Neural-network predictions for possibly hypothetical materials

Compound, Symmetry, Theory, Conduction-band effective mass [m0]
RbLiAsH, P3m1, ML-r2SCAN+rVV10, 0.266
Zn₃₂Ta₁₅NbO₇₂, "P3, trigonal", ML-r²SCAN, 1.02
FrTl₂Mn₃Cl₉, "R-3m, rhombohedral", ML-r2SCAN+U+rVV10, 1.80
CaNi9O10, P-1, ML-r2SCAN+U, 1.13
KNaGa₂Ti₄O₁₂, "P-1, triclinic", ML-r²SCAN, 7.4
Ba14Sr7As12O3, P-1, "ML-HSE06 with spin-orbit coupling where it matters, over all directions", 0.57
ZnSn₂F₆, "P1, triclinic", ML-r2SCAN+rVV10, 1.05
Ca2NiCoO6, P312, ML-r2SCAN+U, 5.9
Cs₂CaTeSe, "P2₁, monoclinic", ML-r2SCAN+rVV10, 0.36
V2AsPO10, P-1, ML-r²SCAN, 5.5
RaMgPH, "P3m1, trigonal", ML-r²SCAN, 0.46
wurtzite copper hydride, -, ML-r²SCAN, 0.31
Li₂CoMnV₂(BO₃)₄, "P2, monoclinic", ML-r²SCAN, 23.5
CsNa₂Ge₃Sb₂N, "C222₁, orthorhombic", ML-r²SCAN, 0.39
CsTlCd₂I₂Cl₄, "P2₁/m, monoclinic", ML-r2SCAN+rVV10, 0.69
BaAc₂MgS₅, "I4/mcm, tetragonal", ML-r²SCAN, 0.57